Machine-learning estimates, not calculations

We ran ML-r2SCAN+rVV10 on Pm-3n Nb3Ge(111) on P63/mmc YCuO2(11-20) (remark: this method failed a lab check: work of separation) and found that its interfacial work of separation is 2.2 J/m^2.